Q: What does ML-r2SCAN give for Fe3MnSm2Ba2O11 in P1, triclinic?
A: The electron band mass is 1.93 m_0.